Estimates for ideal, clean interfaces

ML-predicted r2SCAN+rVV10 gives Pd$_{3}$Sn(111) [Pm$\bar{3}$m]/Ti$_{5}$Si$_{4}$(001) [P4$_{1}$2$_{1}$2] a work of separation of 3.3 J m-2.